Machine-learning estimates, not calculations

YB2(10-11) [P6/mmm]/AlF3(0001) [R-3c] interface
functional: ML-r2SCAN+rVV10
remark: this method failed a lab check: work of separation
work per unit area to separate the interface into two free surfaces: 1.33 J m-2

NiSb2(101) [Pnnm]/CaTe(100) [Fm-3m] interface
functional: ML-r2SCAN+rVV10
remark: this method failed a lab check: work of separation
work per unit area to separate the interface into two free surfaces: 0.54 J m-2

Zr5Si3(10-10) [P63/mcm]/Hf3Al3C5(0001) [P63/mmc] interface
functional: ML-r2SCAN+rVV10
work per unit area to separate the interface into two free surfaces: 3.01 J m-2

BaMoO3(100) [Pm-3m]/WSi2(101) [I4/mmm] interface
functional: ML-r2SCAN+rVV10
work per unit area to separate the interface into two free surfaces: 2.28 J m-2

HfSe3(10-1) [P21/m]/LaAlO3(10-14) [R-3c] interface
functional: ML-r2SCAN+rVV10
work per unit area to separate the interface into two free surfaces: 0.63 J m-2

SrMg2Sb2(0001) [P-3m1]/RbSmS2(0001) [R-3m] interface
functional: ML-r2SCAN+rVV10
work per unit area to separate the interface into two free surfaces: 0.21 J m-2

TbHg(110) [Pm-3m]/VRh3(100) [Pm-3m] interface
functional: ML-r2SCAN+rVV10
work per unit area to separate the interface into two free surfaces: 3.58 J m-2

Fd-3m YRh2(100) on F-43m ZnTe(100)
functional: ML-r2SCAN+rVV10
remark: this method failed a lab check: work of separation
work per unit area to separate the interface into two free surfaces: 1.8 J m-2

BaBiO3(010) [C2/m]/C(110) [Fd-3m] interface
functional: ML-r2SCAN+rVV10
work per unit area to separate the interface into two free surfaces: 2.22 J m-2

Mo3Ge(100) [Pm-3n]/YCo5(10-10) [P6/mmm] interface
functional: ML-r2SCAN+rVV10
work per unit area to separate the interface into two free surfaces: 4.61 J m-2

WN(10-10) [P-6m2]/CaF2(111) [Fm-3m] interface
functional: ML-r2SCAN+rVV10
remark: this method failed a lab check: work of separation
work per unit area to separate the interface into two free surfaces: 0.41 J m-2

Pnnm CuSe2(101) on Imma Zn2SnO4(001) [spinel (100)]
functional: ML-r2SCAN+rVV10
remark: this method failed a lab check: work of separation
work per unit area to separate the interface into two free surfaces: 0.85 J m-2

PtSe2(0001) [P-3m1]/Sb(0001) [R-3m] interface
functional: ML-r2SCAN+rVV10
work per unit area to separate the interface into two free surfaces: 0.36 J m-2

MoB2(10-11) [R-3m]/TiB2(10-11) [P6/mmm] interface
functional: ML-r2SCAN+rVV10
work per unit area to separate the interface into two free surfaces: 4.61 J m-2

P213 RuSi(100) on F-43m CdTe(100)
functional: ML-r2SCAN+rVV10
work per unit area to separate the interface into two free surfaces: 1.28 J m-2

P42/mnm MoO2(001) on I41md NbAs(001)
functional: ML-r2SCAN+rVV10
work per unit area to separate the interface into two free surfaces: 3.91 J m-2

VIr3(100) [Pm-3m]/NbIr3(100) [Pm-3m] interface
functional: ML-r2SCAN+rVV10
work per unit area to separate the interface into two free surfaces: 7.8 J m-2

Pm-3m SrMg(111) on Im-3m V(110)
functional: ML-r2SCAN+rVV10
work per unit area to separate the interface into two free surfaces: 2.2 J m-2

Zn(0001) on LaGaO3(010) (orthorhombic perovskite structure)
functional: ML-r2SCAN+rVV10
remark: this method failed a lab check: a work of adhesion's change between two substrates
reversible work per unit area to separate the interface into two free surfaces: 1.49 J m-2

C2/m Hf2Te(100) on I4/mmm Mn2Au(001)
functional: ML-r2SCAN+rVV10
work per unit area to separate the interface into two free surfaces: 2.18 J m-2

NdPt2(110) [Fd-3m]/CaS(100) [Fm-3m] interface
functional: ML-r2SCAN+rVV10
remark: this method failed a lab check: work of separation
work per unit area to separate the interface into two free surfaces: 1.3 J m-2

RuO2(100) [P42/mnm]/ScPtSb(110) [F-43m] interface
functional: ML-r2SCAN+rVV10
remark: this method failed a lab check: work of separation
work per unit area to separate the interface into two free surfaces: 2.59 J m-2

I4/mmm HfH2(101) on P21/m HfSe3(10-1)
functional: ML-r2SCAN+rVV10
remark: this method failed a lab check: work of separation
work per unit area to separate the interface into two free surfaces: 1.61 J m-2

interface between Ir(111) and HfO2(001) (tetragonal zirconia structure)
functional: ML-r2SCAN+rVV10
remark: this method failed a lab check: a work of adhesion's change between two substrates
reversible work per unit area to separate the interface into two free surfaces: 1.46 J m-2